Rough figures, taken from calculations and perturbed at random.

Approximate DFT-HSE06 binding energy (E_F at the VBM, > 0 is attractive) for a complex of a Zn-on-Ga substitution and Li in an interstitial position (Zn_Ga–Liᵢ) in wurtzite GaN (P6₃mc, #186): about 0.38 eV.
The binding energy (N_O•• + V_O•• ⇌ (N_O-V_O)••••, > 0 is attractive) for a complex of a N-on-O substitution and a vacancy on the O sublattice (NO–VO) in cubic Sc₂O₃ (Ia-3, #206), according to approximate DFT-HSE06, is -0.50 eV.
For the binding energy (Nb_Hf′ + Sc_Hf′ ⇌ (Nb_Hf-Sc_Hf)′′, > 0 is attractive) for Nb on Hf's site next to Sc on Hf's site in monoclinic HfO2 (P21/c), the approximate DFT-HSE06 value is 0.15 eV.
As for a complex of a La-on-Hf substitution and a Ti-on-Hf substitution (LaHf–TiHf) in ordered Hf₀.₅Zr₀.₅O₂ (Pc, #7, ordered mixed crystal) (remark: the host may rearrange around La_Hf–Ti_Hf(+2); the host may rearrange around La_Hf(+1)), the binding energy (La_Hf• + Ti_Hf• ⇌ (La_Hf-Ti_Hf)••, > 0 is attractive) with approximate DFT-r2SCAN comes out at about 0.01 eV.
Using approximate DFT-HSE06, we find that the binding energy (E_F at the CBM, > 0 is attractive) for a complex of a C-on-N substitution and a Ti-on-Si substitution (CN–TiSi) in β-Si₃N₄ is -1.37 eV.
